Bear in mind that Mn2LuB2C has an ML-estimated C_12 of 113 GPa.